Values estimated by a neural network for real and hypothetical materials (not first-principles results)

## orthorhombic Ba₂AlGaSe₅ (Cmc2₁)
ML-r²SCAN+rVV10 shifted to the HSE06 gap results
direct absorption at 589 nm: 0.3 per μm

## Ga(N2H5)2(TeO4)2 (P-1)
ML-r²SCAN+U+rVV10 shifted to the HSE06 gap results
Abbe number: 33.3

## AuPt2Bi2 (R-3m)
ML-DFT-r2SCAN results
width of hyperbolic range: 0.000 eV

## Li2HgCl4 (Imma), (011) surface
ML-r²SCAN+rVV10 results
filled surface states above valence top: 0.293 eV

## SrYCuSi3 (Fmmm)
ML-DFT-r2SCAN results
reflectance (633 nm): 45.3 %

## LaPuCd2Sb2O2 (P4mm)
ML-r²SCAN shifted to the HSE06 gap results
refractive index at 589 nm (along c): 3.70

## orthorhombic BaNiN₂ (Ibam)
ML-DFT-r2SCAN results
states at Fermi level: 0.290 per eV per atom

## monoclinic Pd₂Pt (C2/m)
ML-DFT-r2SCAN results
states at the Fermi level: 1.48 per eV per atom